Estimates for ideal, clean interfaces

[estimated r2SCAN+rVV10] Os(0001)/CuAl2-type Ni2B(112) interface (remark: this method has passed no lab check, and failed one on pairs that react): ideal work of separation (W_sep) = 4.82 J m⁻²